Estimated by a model fitted to DFT

1. 3C-SiC in F-43m, 1NN complex of a single K interstitial with Y occupying one C site: ML-estimated HSE06 binding energy evaluated at the valence band's top -0.59 eV
2. baddeleyite-type HfO2, extra Na atom between lattice sites immediately neighbouring the Al_Hf substitutional defect: estimated HSE06 complex binding energy, Al_Hf(0) + Na_i(+1) → Al_Hf–Na_i(+1) 0.84 eV